Estimates only: a machine-learned model predicted what each named method would give, and no value below is a calculation or measurement. Some random noise has been added.

The defect-pair binding energy (all species neutral, positive for attraction) that ML-predicted HSE06 assigns to a pair of adjacent defects in rutile SnO2 comprising one Hf atom in an interstitial position and interstitial S is about 2.28 eV.
Our ML-predicted HSE06 estimate of the defect-pair binding energy (all species neutral, positive for attraction) for the first-neighbour pair formed by a single Al interstitial and the Sn-on-Si substitution in 3C-SiC is about 0.6 eV.
Applied to a single O vacancy as a nearest neighbour of In occupying one Ti site in anatase TiO2, ML-predicted HSE06 gives the association energy (energy released on pairing, with all species neutral) as 2.9 eV.
The short answer is that the ML-predicted HSE06 pair binding energy for one Pt atom in place of a host Be atom paired with one Bi atom in place of a host O atom at nearest-neighbour distance in wurtzite BeO (remark: all defects neutral) is 7.8 eV.
For an interstitial Cr atom in the first coordination shell of an interstitial Ag atom in WS2 (P63/mmc), the pair dissociation energy (energy needed to split the neutral pair into isolated neutral defects) at the ML-predicted HSE06 level of theory is about 0.1 eV.
We consider Sr on the Si sublattice directly beside the H_N substitutional defect in β-Si3N4, for which the ML-predicted HSE06 binding energy (energy released when two neutral defects form a neutral pair) is 4.4 eV.
The ML-predicted HSE06 functional places the complex binding energy (sum of the two neutral formation energies minus that of the neutral pair) for the V_Te defect adjacent to C at an interstitial site in ZnTe (F-43m) at about 3.7 eV.
The neutral complex binding energy that ML-predicted HSE06 assigns to the Hf_i defect paired with a single Ta interstitial at nearest-neighbour distance in θ-Al2O3 is about 1.29 eV.
Method: ML-predicted HSE06; property: binding energy (neutral pair relative to its separate neutral parts, positive if bound); structure: the nearest-neighbour configuration of a single P atom replacing O and a single Ag interstitial in monoclinic ZrO2; value: 3.3 eV.
The short answer is that the ML-predicted HSE06 pair binding energy for a complex of Ru on the Be sublattice and an extra Nb atom between lattice sites at nearest-neighbour separation in BeO (remark: all defects neutral) is 3.79 eV.
The binding energy (cost of moving the two defects far apart, all species neutral) that ML-predicted HSE06 assigns to InGaZnO4 containing substitutional Re on the Zn site and Si at a site normally held by O as nearest neighbours is about 2.16 eV.
Checked the ML-predicted HSE06 defect-pair binding energy (all species neutral, positive for attraction) for an extra Cl atom between lattice sites as a nearest neighbour of one Sr atom in place of a host Al atom in Al2O3 (C2/m) and got about 2.35 eV.
For a complex of an interstitial Cl atom and one Cd atom in place of a host In atom at nearest-neighbour separation in In2O3, the binding energy (cost of moving the two defects far apart, all species neutral) expected from ML-predicted HSE06 is 1.3 eV.
As for the Co_Y substitutional defect with Pd at an interstitial site as its nearest neighbour in Y2O3, the pair binding energy (neutral charge states, negative if unbound) with ML-predicted HSE06 comes out at 1.78 eV.
